# Output of a DFT surrogate for known or invented materials (not calculations)

With ML-r2SCAN+rVV10, we obtain for amorphous Ge24Se66Te10 (remark: a learned potential made the glass) a per-atom formation energy of -0.12 eV/atom.
Calculations on amorphous Ag51B49 oxide with ML-r2SCAN with HSE06's shift (remark: a learned potential made the glass; this method failed a lab check) yield an estimated Tauc band gap of 3.20 eV.
With ML-r2SCAN+rVV10, we obtain for R-3m SrSn2As2(0001) on Fd-3m La2Hf2O7(110) (remark: this method failed a lab check) a work of separation of 0.32 J m⁻².
Calculations on amorphous Sn0.44Zn0.39Ge0.17O1.61 with ML-r2SCAN with HSE06's shift (remark: a learned potential made the glass; this method failed a lab check) yield an estimated Tauc band gap of 2.42 eV.
With ML-r2SCAN on a learned potential's paths, we obtain for Y migration by the vacancy mechanism in YInO3 (Pnma) (charge: 3, path: the easiest) an activation energy for migration of 2.85 eV.
With ML-r2SCAN+rVV10 with HSE06 band edges, we obtain for copper(111) on top of lithium tantalate (10−10) a φ_Bn of 1.46 eV.
With ML-r²SCAN, we obtain for Sn2TaNbSe4 (P-6m2, no. 187) a bulk modulus of 65 GPa.
Calculations on amorphous Al0.57Hf0.43OxNy (N/(N+O) = 0.32) with ML-r²SCAN (remark: a learned potential made the glass) yield a static relative permittivity of 14.9.
Calculations on amorphous Zr0.59Hf0.36Al0.05OxNy (N/(N+O) = 0.5) with ML-r2SCAN with HSE06's shift (remark: a learned potential made the glass; this method failed a lab check) yield an estimated Tauc band gap of 3.07 eV.
Calculations on amorphous In0.68Zn0.18Al0.14O1.41 with ML-r2SCAN+rVV10 (remark: a learned potential made the glass) yield a density of 6.25 g/cm3.
With ML-r2SCAN+rVV10, we obtain for the La2FeNiSi2(110) surface (P4/nmm, no. 129) an electron work function of 3.13 eV.
With ML-r²SCAN, we obtain for Co3Te4 (C2/m, no. 12) a ΔE_f of -0.09 eV/atom.